Crystal; Functional; Remark; W_sep [J/m2]
Pm-3m NbIr3(110) on Fd-3m HfW2(100); ML-r2SCAN+rVV10; this method failed a lab check; 6.38
CaTiO₃ (001) with a Pt₂Si (112) overlayer; ML-r2SCAN+rVV10; this method failed a lab check; 1.22
SrBeF₄ (010) (Cmc2₁) with an YGa₂ (10-11) overlayer, fit 2; ML-r2SCAN+rVV10; this method failed a lab check; 0.51
P63/mmc Mg(10-10) on P-3m1 MgBr2(0001); ML-r2SCAN+rVV10; this method failed a lab check; 0.16
Tl (10-11) with a WTe₂ (001) overlayer; ML-r2SCAN+rVV10; this method failed a lab check; 0.54
CuGaS₂ (110) with a Sr₃SnO (100) overlayer; ML-r2SCAN+rVV10; this method failed a lab check; 1.49
Ru (10-10) with a HfIr₃ (100) overlayer; ML-r2SCAN+rVV10; this method failed a lab check; 5.95
CrSb (10-10) with a SrY₂O₄ (101) overlayer, fit 2; ML-r2SCAN+rVV10; this method failed a lab check; 0.95